Surrogate-model predictions

crystal  space group  system  theory  remark  result
4H-SiC  -  B occupying one C site and an interstitial F atom on neighbouring sites  ML-predicted HSE06  shallow levels aren't counted  +1/0 level below the conduction band minimum 2.27 eV
zinc-blende GaAs  -  Ti_Ga-Zn_Ga complex  ML-estimated HSE06  shallow levels aren't counted  depth of the 0/-1 level below the CBM 0.38 eV
alpha-Al2O3  R-3c  P atom occupying an O site beside a Fe_Al substitution  ML-predicted HSE06  shallow levels aren't counted  -2/-3 transition level relative to the CBM (downward) 0.17 eV
hexagonal GaN  -  single Y atom replacing Ga next to substitutional Ti on the Ga site  estimated HSE06  shallow levels aren't counted  +1/0 transition level relative to the CBM (downward) 0.31 eV
β-Si3N4  -  B_Si-C_Si pair  ML-estimated HSE06  shallow levels aren't counted  -2/-3 level below the conduction band minimum 1.13 eV
rock-salt MgO  -  Cl substituting for O beside Br substituting for O  estimated HSE06  shallow levels aren't counted  transition level below conduction band (+2/0) 0.6 eV
HfZrO4  Pc  missing oxygen atom next to an extra, interstitial potassium atom, an ordered alloy  ML-estimated HSE06  shallow levels aren't counted  transition level below conduction band (0/-1) 0.74 eV
monoclinic HfO2  -  single Cr interstitial as a nearest neighbour of Be on the Hf sublattice  surrogate HSE06  shallow levels aren't counted  charge transition level (+2/+1) below the conduction band minimum 3.97 eV
BN  F-43m  complex of Si on the B sublattice and one Be atom in an interstitial position at nearest-neighbour separation  ML-HSE06  shallow levels aren't counted  CBM-referenced depth of ε(+1/0) 0.64 eV
rutile GeO2  P42/mnm  tin on the germanium site next to substitutional zinc on the germanium sublattice  estimated HSE06  shallow levels aren't counted  +1/0 transition level relative to the CBM (downward) 3.52 eV
monoclinic ZrO2  -  Ba on the Zr sublattice next to a single C atom replacing O  ML-predicted HSE06  shallow levels aren't counted  depth of the +4/+2 level below the CBM 2.46 eV
Ge-I  -  one Na atom in an interstitial position and a single Te atom replacing Ge side by side  surrogate HSE06  shallow levels aren't counted  +3/+1 thermodynamic level below the CBM 0.34 eV
fluorite CaF2  -  Cd_Ca substitutional defect paired with the In_Ca substitutional defect at nearest-neighbour distance  ML-HSE06  shallow levels aren't counted  energy of the -1/-3 transition below the conduction band bottom 0.64 eV
c-In2O3  -  Al on In's site next to interstitial Cu  ML-predicted HSE06  shallow levels aren't counted  E_C − ε(+2/+1) 1.02 eV
wurtzite AlN  P63mc  Mn_Al substitutional defect and a single B atom replacing Al side by side  surrogate HSE06  shallow levels aren't counted  charge transition level (0/-1) below the conduction band minimum 3.25 eV
diamond cubic Si  -  Au_Si-O_Si complex  ML-estimated HSE06  shallow levels aren't counted  distance of the +1/0 level below the conduction band 0.62 eV